Neural-network predictions for known or invented materials

ML-r2SCAN+rVV10 run on monolayer antimonene/Mg(0001) finished: unrelaxed work of separation = 0.48 J/m²
ML-r2SCAN run on Hg2H3I [P-3m1] finished: mean electron effective mass = 0.29 m_e
ML-r2SCAN+rVV10 run on Ca2Si(100) (Pnma)/Sb(0001) (R-3m) (remark: this method failed a lab check) finished: work of separation = 0.94 J/m²
ML-HSE06 with spin–orbit coupling run on Mg0.1875Zn0.8125O/Al0.3125Ga0.6875N on ZnO(10−10) (remark: this method failed a lab check) finished: electron barrier from the first layer into the second = 0.37 eV
ML-r2SCAN with HSE06 band edges run on Ni3Si–O-terminated diamond(100) interface (remark: this method failed a lab check) finished: electron barrier = 3.31 eV
ML-r2SCAN run on TiAuMn2 [I4/mmm], (110) surface finished: adsorption energy of H by r2SCAN = -0.64 eV
ML-r2SCAN+rVV10 with HSE06 band edges run on CeMo2O8 [P-3m1], Mo_Ce defect (remark: further charges may be stable) finished: transition level above valence band (0/-1) = 3.22 eV
ML-r2SCAN run on SiO2/HfO2 (amorphous, oxide dipole layer with Ac/Sm = 50/50) (remark: a learned potential made the glass; this method failed a lab check; the HfO2 is largely crystalline) finished: threshold shift = -0.558 V